CsH4S4NO13 (space group Pna21) by ML-HSE → estimated E_gap 7.6 eV
La2Mn2W2O11 (space group P4/mbm) by ML-HSE → estimated E_gap 2.7 eV
LaSnTl2F (space group P4mm) by ML-HSE → estimated E_gap 0.0 eV
K6CdP2Te (space group R3) by ML-HSE → estimated E_gap 1.6 eV
MnTi4S8 (space group C2/m) by ML-HSE → estimated E_gap 0.0 eV
In3Pt3S8 (space group R-3m) by ML-HSE → estimated E_gap 0.0 eV
LiTl2IrCl6 (space group P-3m1) by ML-HSE → estimated E_gap 3.2 eV
WMo2S6 (space group P-6m2) by ML-HSE → estimated E_gap 1.4 eV
Cs2NaAcH6 (space group Fm-3m) by ML-HSE → estimated E_gap 3.4 eV
HgTeO3 (space group Pnma) by ML-HSE → estimated E_gap 3.5 eV
O3Sc2S6 (space group C2/m) by ML-HSE → estimated E_gap 2.0 eV
Sr2InHgPtO7 (space group Imm2) by ML-HSE → estimated E_gap 0.4 eV
RuTaO5 (space group P21/c) by ML-HSE → estimated E_gap 1.7 eV
PbPdFe2O6 (space group Cmmm) by ML-HSE → estimated E_gap 1.4 eV
Li2SnWO6 (space group R3) by ML-HSE → estimated E_gap 4.4 eV
Sr2GeP4 (space group Pnn2) by ML-HSE → estimated E_gap 1.3 eV
GeNb4Te4 (space group Ibam) by ML-HSE → estimated E_gap 0.0 eV
Be2OS (space group Pna21) by ML-HSE → estimated E_gap 5.7 eV
Ta9InCo2GeN7 (space group Cmmm) by ML-HSE → estimated E_gap 0.0 eV
MnC2O4·3H2O (space group Pcca) by ML-HSE → estimated E_gap 4.2 eV
Ba9Y10Si4O32 (space group P-4n2) by ML-HSE → estimated E_gap 5.3 eV
MnIn2GaO6 (space group Pnnm) by ML-HSE → estimated E_gap 2.6 eV
Ag3GeCl2F6 (space group C2/m) by ML-HSE → estimated E_gap 0.0 eV
S7H14BrNO2 (space group Imma) by ML-HSE → estimated E_gap 3.8 eV